formula & symmetry & theory & remark & result \\
\hline
amorphous Zr46Hf40Si14 oxide & - & ML-r²SCAN+rVV10 & a learned potential made the glass & mass density (ρ) 6.64 g cm⁻³ \\
CoErB$_{4}$ & Pbam & ML-r2SCAN meta-GGA & - & plasma frequency 2.52 eV \\
Sc$_{2}$S$_{3}$(001) [Fddd]/Sr$_{2}$Nb$_{2}$O$_{7}$(010) [Cmc2$_{1}$] interface & - & ML-r²SCAN+rVV10 with HSE06 band edges & - & valence band discontinuity ΔE$_{v}$ (positive if higher in Sc$_{2}$S$_{3}$) 2.63 eV \\
Fm-3m Ni(100) on I-42m Cu2CdGeSe4(001) & - & ML-r²SCAN+rVV10 with HSE06 band edges & this method failed a lab check & Schottky barrier height for electrons 0.31 eV \\